Sr₂YScAg₂S₆ in P2₁/c by ML-r2SCAN -> predicted band gap 1.67 eV
CoNi2OsRh2IrPt3 in P4mm by ML-r2SCAN -> predicted band gap 0.00 eV
GdRhIn2 in P3m1 by ML-r2SCAN -> predicted band gap 0.00 eV
NdMn₃Al₃Co₂SiSn in P3̄1m by ML-r2SCAN (remark: 4f levels left out) -> predicted band gap 0.00 eV
RbKLiAlF6 in Pnma by ML-r²SCAN+rVV10 -> predicted band gap 7.71 eV
Al2Ga4Te9 in Cc by ML-r2SCAN -> predicted band gap 1.07 eV
Ba7Hf2Si2Ge4 in Pmm2 by ML-PBEsol -> predicted band gap 0.00 eV
SrBi₁₂Ho₁₀ZrO₃₆ in P6₃mc by ML-r2SCAN (remark: 4f levels left out) -> predicted band gap 2.80 eV
ZnAlPSe in Pca21 by ML-r²SCAN+rVV10 -> predicted band gap 2.63 eV
Sr2PdCu3As4 in P-4m2 by ML-r2SCAN -> predicted band gap 0.00 eV
ZrNbN₃ in P1 by ML-r2SCAN -> predicted band gap 1.37 eV
Ti₄W₃Au in Pmmm by ML-r2SCAN -> predicted band gap 0.00 eV